Values estimated by a neural network for known or invented materials (not calculations):

When triclinic InBi₂C₃BrO₇ (#2) (evaluated at temperature T = 300 K) is calculated with ML-DFT (r2SCAN), the median lifetime of heat-carrying phonons is 7.2 ps.
We ran ML-DFT (r2SCAN) on monoclinic Sr₃Te₂O₉ (#15) (evaluated at temperature T = 300 K) and found that its median lifetime of heat-carrying phonons is 1.75 ps.
When rhombohedral TlBiTe₂ (#166) (evaluated at temperature T = 300 K) is calculated with ML-r²SCAN+rVV10, the median lifetime of heat-carrying phonons is 7.6 ps.
We ran ML-r²SCAN+U on orthorhombic MgCo₂O₃ (#71) (evaluated at temperature T = 300 K) and found that its median lifetime of heat-carrying phonons is 23.8 ps.
We ran ML-DFT (r2SCAN) on triclinic V₃Zn₃Ga₂N₉ (#1) (evaluated at temperature T = 300 K) and found that its median lifetime of heat-carrying phonons is 61 ps.
We ran ML-r²SCAN+rVV10 on cubic Cs₂KAlCl₆ (#225) (evaluated at temperature T = 300 K) and found that its median lifetime of heat-carrying phonons is 3.92 ps.
We ran ML-DFT (r2SCAN) on monoclinic Ca₂BiInO₆ (#14) (evaluated at temperature T = 300 K) and found that its median lifetime of heat-carrying phonons is 7.0 ps.
When cubic Ac₂Ni₂O₇ (#227) (evaluated at temperature T = 300 K) is calculated with ML-r²SCAN+U, the median lifetime of heat-carrying phonons is 12.3 ps.
We ran ML-DFT (r2SCAN) on monoclinic K₃AmF₇ (#8) (evaluated at temperature T = 300 K) and found that its median lifetime of heat-carrying phonons is 4.3 ps.
We ran ML-DFT (r2SCAN) on tetragonal ScGeAsO₆ (#102) (evaluated at temperature T = 300 K) and found that its median lifetime of heat-carrying phonons is 9.4 ps.
We ran ML-DFT (r2SCAN) on Zn2GeSiP4 (I-4) (at 300 K) and found that its median lifetime of heat-carrying phonons is 133 ps.
When monoclinic CaLu₄O₇ (#15) (evaluated at temperature T = 300 K) is calculated with ML-DFT (r2SCAN), the median lifetime of heat-carrying phonons is 17.1 ps.
We ran ML-DFT (r2SCAN) on NbSi4N7 (F-43m) (at 300 K) and found that its median lifetime of heat-carrying phonons is 21.0 ps.
When monoclinic Ga₂S₃ (#9) (evaluated at temperature T = 300 K) is calculated with ML-r²SCAN+rVV10, the median lifetime of heat-carrying phonons is 36.8 ps.
When orthorhombic Ni₃(PO₄)₂ (#64) (evaluated at temperature T = 300 K) is calculated with ML-r²SCAN+U, the median lifetime of heat-carrying phonons is 13.5 ps.
When orthorhombic Mg₅Cd₆Te₆SeS₄ (#57) (evaluated at temperature T = 300 K) is calculated with ML-r²SCAN+rVV10, the median lifetime of heat-carrying phonons is 31.2 ps.
When Co2Fe2O5 (P-1) (at 300 K) is calculated with ML-r²SCAN+U, the median lifetime of heat-carrying phonons is 16.0 ps.
We ran ML-DFT (r2SCAN) on tetragonal Sb₃As₃N₁₀ (#123) (evaluated at temperature T = 300 K) and found that its median lifetime of heat-carrying phonons is 6.0 ps.
When monoclinic Hg₃O₂F₂ (#14) (evaluated at temperature T = 300 K) is calculated with ML-DFT (r2SCAN), the median lifetime of heat-carrying phonons is 5.5 ps.
We ran ML-DFT (r2SCAN) on orthorhombic KNd₂CuSe₄ (#63) (evaluated at temperature T = 300 K) and found that its median lifetime of heat-carrying phonons is 12.2 ps.
We ran ML-r²SCAN+rVV10 on orthorhombic Ca₂SeS (#59) (evaluated at temperature T = 300 K) and found that its median lifetime of heat-carrying phonons is 12.4 ps.
We ran ML-DFT (r2SCAN) on 1:2 ordered perovskite Ba₃ZnTa₂O₉ (evaluated at temperature T = 300 K) and found that its median lifetime of heat-carrying phonons is 5.7 ps.
We ran ML-r²SCAN+rVV10 on monoclinic MnCr₄Sn₂S₉ (#11) (evaluated at temperature T = 300 K) and found that its median lifetime of heat-carrying phonons is 7.6 ps.
When BaMgMnF6 (P312) (at 300 K) is calculated with ML-r²SCAN+U, the median lifetime of heat-carrying phonons is 5.5 ps.
We ran ML-DFT (r2SCAN) on orthorhombic RbBaMgF₅ (#62) (evaluated at temperature T = 300 K) and found that its median lifetime of heat-carrying phonons is 3.66 ps.
When trigonal SrGeIrO₆ (#163) (evaluated at temperature T = 300 K) is calculated with ML-DFT (r2SCAN), the median lifetime of heat-carrying phonons is 11.9 ps.
We ran ML-DFT (r2SCAN) on orthorhombic SnBiO₂Cl (#63) (evaluated at temperature T = 300 K) and found that its median lifetime of heat-carrying phonons is 7.7 ps.
We ran ML-r²SCAN+U on rhombohedral BaMn₂SnO₆ (#146) (evaluated at temperature T = 300 K) and found that its median lifetime of heat-carrying phonons is 12.2 ps.
We ran ML-r²SCAN+U on monoclinic MnV₂O₆ (#8) (evaluated at temperature T = 300 K) and found that its median lifetime of heat-carrying phonons is 1.59 ps.
We ran ML-DFT (r2SCAN) on Na2H2Se (C2/c) (at 300 K) and found that its median lifetime of heat-carrying phonons is 3.33 ps.
We ran ML-DFT (r2SCAN) on triclinic C₄H₈N₂O₂S (#2) (evaluated at temperature T = 300 K) and found that its median lifetime of heat-carrying phonons is 3.41 ps.
We ran ML-r²SCAN+U on triclinic Ba₃BeVCoO₉ (#2) (evaluated at temperature T = 300 K) and found that its median lifetime of heat-carrying phonons is 6.7 ps.